# Machine-learning estimates for materials that may not exist

[ML-r2SCAN] type III KGdP4O12: static k value = 6.7
[ML-HSE06] RbSc3Te2O9 (I-4m2, tetragonal): static k value = 15.9
[ML-r2SCAN] thallium hydride TlH3 (R-3c, rhombohedral): static k value = 20.0
[ML-r2SCAN and r2SCAN+rVV10] RbGaSe3 (P21/c): static k value = 8.5